Estimates, from a fitted model

Columns: ML-estimated elastic constant C12 [gigapascals]; ML-estimated thermal conductivity [W/(cm K)]; ML-estimated Debye temperature [K]; ML-estimated formation enthalpy [eV per atom]; ML-estimated bulk modulus [GPa]
cubic FeO$_{0.9}$S$_{0.1}$ (No. 225): 113 0.0390 431 -1.4 148
P$_{2}$S$_{3}$: 3.65 0.0291 226 -0.25 13.7
NdP2 (I41/amd): 48.7 0.0255 345 -1.2 76
Li3Ge: 20.6 0.154 428 -0.36 31.4
KCl$_{0.8}$Br$_{0.2}$: 7.3 0.0364 214 -2.2 17.6
DySnRh$_{2}$: 112 0.300 286 -0.9 151
Be$_{13}$Ca: 14.7 0.55 1061 -0.07 100
HfP$_{12}$: 23.8 0.0417 357 -0.28 38.9